Q: What does ML-r²SCAN+rVV10 with HSE06 band edges give for Cmcm ZrSi2(021) on P63/mmc Al5C3N(0001) (remark: this method failed a lab check)?
A: The electron barrier is 1.05 eV.

Task: estimate the ML-DFT (r2SCAN) result for melt-quenched amorphous Si-Mg-O-N (cation ratio Si:Mg = 76:24, N/(N+O) = 0.19) (remark: a learned potential made the glass).
Answer: formation energy -2.51 eV/atom